formula	space group	system	method	remark	result
Ti4RhGa3(201) surface	P4/mmm	-	ML-r²SCAN	-	vacuum work function 4.21 eV
In5As4P	Cm	temp. 300 K	ML-r²SCAN	-	κL (isotopically pure) 24.2 W/m-K
AlAs/GaP heterojunction on a (001) GaP substrate	-	-	ML-HSE06 + SOC	this method failed a lab check	VBM of AlAs relative to GaP 0.11 eV
Sr6Al3GaAs8	P3c1	(Ga_Sr + Sr_Ga) defect complex, charge: 0	ML-r2SCAN+rVV10	-	formation energy of a pair of neighbouring anti-site defects 2.45 eV